the CoN$_6$Ti$_5$ (11$\bar{2}$) surface (C2/m) was studied in ML-r²SCAN, where its work function equals 3.09 eV. the CScSiV$_2$ (130) surface (Cmcm) was studied in ML-r²SCAN, where its work function equals 4.21 eV. Within ML-GGA-PBEsol, the (10-14) surface of DyHfN2 (R-3m) is found to have a work function of 1.80 eV. Within ML-r²SCAN, the (101) surface of CaAu3Al2 (Pnma) is found to have a work function of 3.69 eV.